Properties predicted by machine learning (not first-principles results):

Compound & Symmetry & Method & Shear wave velocity [km/s] \\
\hline
Sc3Pd2Al4 & C2/m & ML-DFT (r2SCAN) & 3.51 \\
Ni2ZrIn & I4/mmm & ML-DFT (r2SCAN) & 2.53 \\
LaMnPtAl5 & Imm2 & ML-DFT (r2SCAN) & 3.08 \\
Sc3SbAsP & P-62m & ML-r²SCAN+rVV10 & 3.42 \\
Al8Si2BiSbTe4 & P2/m & ML-r²SCAN+rVV10 & 2.40 \\
Ca14Ge19 & R-3c & ML-DFT (r2SCAN) & 2.99 \\
ZnGaSn2 & R3m & ML-DFT (r2SCAN) & 1.95 \\
Hf4AlZnGa2Ni4Rh4 & Pmn21 & ML-DFT (r2SCAN) & 2.39 \\
LiNdSb2O7 & P4/mmm & ML-DFT (r2SCAN) & 3.78 \\
Sr2Ag4RhPd & Amm2 & ML-DFT (r2SCAN) & 1.73 \\
Y3VO7 & C2221 & ML-DFT (r2SCAN) & 4.14 \\
CaY5Sn3 & P63/mcm & ML-DFT (r2SCAN) & 2.61 \\
Y4Mn2As & I4/mmm & ML-DFT (r2SCAN) & 2.53 \\
MgMoB4 & Pbam & ML-DFT (r2SCAN) & 6.05 \\
ZrTaH4 & P-43m & ML-DFT (r2SCAN) & 2.64 \\
Ba2Ni3F10 & C2/m & ML-r²SCAN+U & 2.58 \\
Rb2LiBe3F12 & P-1 & ML-r²SCAN+U & 1.93 \\
Ag2GdGaS4 & Pmn21 & ML-DFT (r2SCAN) & 1.78 \\
Ga6Sb3Te4O2 & P4/mbm & ML-DFT (r2SCAN) & 1.92 \\
C18H38Cl4CrO4Zn2 & P-1 & ML-r²SCAN+rVV10 & 1.96 \\
Sr2Zn2Sn4IrRh7 & P-4m2 & ML-DFT (r2SCAN) & 2.12 \\
Y5Al6InGa4Cu12 & P63/mmc & ML-DFT (r2SCAN) & 3.11 \\
K3Ga2O4 & P3m1 & ML-r²SCAN+U & 2.80 \\
Sc2CuGe2 & C2/m & ML-DFT (r2SCAN) & 3.24 \\
Ba2TaO3N & Immm & ML-DFT (r2SCAN) & 2.92 \\
La3Pt4 & R-3 & ML-DFT (r2SCAN) & 1.38 \\
La2NiFe & P21/m & ML-DFT (r2SCAN) & 1.39 \\
Hf2FeNiCu2Al2 & P4/nmm & ML-DFT (r2SCAN) & 2.64 \\
FrSmS2 & R-3m & ML-r²SCAN+rVV10 & 2.13 \\
ZnInAl2AsSe4 & P1 & ML-r²SCAN+rVV10 & 2.38 \\
Ca6Ni2O & C2/m & ML-DFT (r2SCAN) & 2.41 \\
La2YMg3Co2Pt & Amm2 & ML-DFT (r2SCAN) & 2.11 \\